* VRb3O4 (Pnma): ML-r²SCAN and r²SCAN+rVV10 low-frequency dielectric constant 7.5